Estimated by a model fitted to DFT

According to surrogate r²SCAN+rVV10, the orthorhombic TiSi(210)/tetragonal LiOH(001) interface (remark: this method failed a lab check: work of separation) has a work per unit area to separate the interface into two free surfaces of 0.48 J/m2.

At the surrogate r²SCAN+rVV10 level, the orthorhombic LaRh(001)/orthorhombic Pd<sub>2</sub>B(101) interface shows a work per unit area to separate the interface into two free surfaces of 3.03 J/m2.

At the surrogate r²SCAN+rVV10 level, the cubic SiGe(110)/orthorhombic Sr<sub>2</sub>Sn(100) interface shows a work per unit area to separate the interface into two free surfaces of 1.53 J/m2.

According to surrogate r²SCAN+rVV10, the cubic PrCd(110)/hexagonal Hf<sub>5</sub>Al<sub>3</sub>N(10-10) interface has a work per unit area to separate the interface into two free surfaces of 2.41 J/m2.

According to surrogate r²SCAN+rVV10, the tetragonal NbIr(110)/rhombohedral SrUO<sub>4</sub>(01-12) interface (remark: this method failed a lab check: work of separation) has a work per unit area to separate the interface into two free surfaces of 2.25 J/m2.

At the surrogate r²SCAN+rVV10 level, P6/mmm HfB2(0001) on P213 CoSi(111) shows a work per unit area to separate the interface into two free surfaces of 5.45 J/m2.

At the surrogate r²SCAN+rVV10 level, the orthorhombic CuSe<sub>2</sub>(010)/orthorhombic PtGe(011) interface shows a work per unit area to separate the interface into two free surfaces of 0.72 J/m2.

At the surrogate r²SCAN+rVV10 level, bcc Nb (100) on top of rhombohedral BaSnF6 (11-20) (remark: this method failed a lab check: work of separation) shows a work per unit area to separate the interface into two free surfaces of 2.3 J/m2.

According to surrogate r²SCAN+rVV10, the cubic Ag(100)/cubic GaP(100) interface (remark: this method failed a lab check: work of separation) has a work per unit area to separate the interface into two free surfaces of 1.31 J/m2.

At the surrogate r²SCAN+rVV10 level, P-3c1 Mg4Ta2O9(0001) on C2/m Ga4GeO8(20-1) shows a work per unit area to separate the interface into two free surfaces of 0.81 J/m2.

At the surrogate r²SCAN+rVV10 level, Fm-3m ScAs(100) on Pnnm CrB4(100) shows a work per unit area to separate the interface into two free surfaces of 3.07 J/m2.

According to surrogate r²SCAN+rVV10, Fm-3m La(100) on P63/mmc Ti2AlN(0001) has a work per unit area to separate the interface into two free surfaces of 2.65 J/m2.

According to surrogate r²SCAN+rVV10, Fm-3m Co(110) on I-42d AgAlTe2(110) (remark: this method failed a lab check: work of separation) has a work per unit area to separate the interface into two free surfaces of 2.01 J/m2.

At the surrogate r²SCAN+rVV10 level, the cubic Cs(110)/cubic Ca<sub>3</sub>BiN(110) interface (remark: this method failed a lab check: work of separation) shows a work per unit area to separate the interface into two free surfaces of 0.3 J/m2.

At the surrogate r²SCAN+rVV10 level, the cubic LiTl(110)/tetragonal Gd<sub>2</sub>BiO<sub>2</sub>(001) interface shows a work per unit area to separate the interface into two free surfaces of 1.37 J/m2.

According to surrogate r²SCAN+rVV10, the cubic Mo<sub>3</sub>Ga(100)/cubic ScAl<sub>3</sub>(110) interface has a work per unit area to separate the interface into two free surfaces of 3.5 J/m2.

According to surrogate r²SCAN+rVV10, orthorhombic Ca2SiO4(100)/tetragonal Cu2ZnGeS4(001) has a work per unit area to separate the interface into two free surfaces of 0.72 J/m2.

According to surrogate r²SCAN+rVV10, the cubic SmRh(100)/hexagonal Ho(10-10) interface has a work per unit area to separate the interface into two free surfaces of 3.98 J/m2.

According to surrogate r²SCAN+rVV10, the hexagonal Hf(0001)/tetragonal AgAlS<sub>2</sub>(101) interface (remark: this method failed a lab check: work of separation) has a work per unit area to separate the interface into two free surfaces of 2.63 J/m2.

At the surrogate r²SCAN+rVV10 level, Pb(111) on N-ended Ta2N(11−21) (ε-Fe2N structure) (remark: this method has passed no lab check, and failed one on pairs that react) shows a reversible work per unit area to separate the interface into two free surfaces of 0.93 J/m2.

According to surrogate r²SCAN+rVV10, Ta(110) on Mg-ended KMgF3(001) (cubic perovskite structure) (remark: this method failed a lab check: a work of adhesion's change between two substrates) has a reversible work per unit area to separate the interface into two free surfaces of 0.61 J/m2.

At the surrogate r²SCAN+rVV10 level, the rhombohedral Al<sub>2</sub>O<sub>3</sub>(01-12)/TiO<sub>2</sub>(101) (I4<sub>1</sub>/amd) interface shows a work per unit area to separate the interface into two free surfaces of 1.16 J/m2.

At the surrogate r²SCAN+rVV10 level, the cubic TiIr<sub>3</sub>(100)/hexagonal Mg(0001) interface shows a work per unit area to separate the interface into two free surfaces of 3.76 J/m2.

According to surrogate r²SCAN+rVV10, the trigonal ZrTe<sub>2</sub>(0001)/tetragonal ZrSiO<sub>4</sub>(100) interface (remark: this method failed a lab check: work of separation) has a work per unit area to separate the interface into two free surfaces of 0.28 J/m2.

At the surrogate r²SCAN+rVV10 level, the hexagonal NdGa<sub>2</sub>(10-12)/tetragonal Nb<sub>3</sub>B<sub>2</sub>(111) interface shows a work per unit area to separate the interface into two free surfaces of 3.32 J/m2.

According to surrogate r²SCAN+rVV10, P6222 TaGe2(0001) on P-3m1 MgBr2(0001) (remark: this method failed a lab check: work of separation) has a work per unit area to separate the interface into two free surfaces of 0.36 J/m2.

At the surrogate r²SCAN+rVV10 level, P-3m1 Ta2C(0001) on R-3m KPrO2(10-14) (remark: this method failed a lab check: work of separation) shows a work per unit area to separate the interface into two free surfaces of 1.03 J/m2.

According to surrogate r²SCAN+rVV10, the tetragonal ZrH<sub>2</sub>(112)/cubic Ag<sub>2</sub>O(110) interface (remark: this method failed a lab check: work of separation) has a work per unit area to separate the interface into two free surfaces of 3.98 J/m2.

At the surrogate r²SCAN+rVV10 level, the rhombohedral ScCl<sub>3</sub>(0001)/cubic Si(111) interface shows a work per unit area to separate the interface into two free surfaces of 0.3 J/m2.

At the surrogate r²SCAN+rVV10 level, the orthorhombic TaNi<sub>3</sub>(001)/hexagonal ZrNi<sub>3</sub>(10-10) interface shows a work per unit area to separate the interface into two free surfaces of 5.41 J/m2.

According to surrogate r²SCAN+rVV10, the tetragonal CuAu(001)/orthorhombic K<sub>2</sub>PtS<sub>2</sub>(001) interface (remark: this method failed a lab check: work of separation) has a work per unit area to separate the interface into two free surfaces of 0.46 J/m2.

According to surrogate r²SCAN+rVV10, the cubic Pt(110)/tetragonal Cr<sub>5</sub>B<sub>3</sub>(101) interface has a work per unit area to separate the interface into two free surfaces of 5.28 J/m2.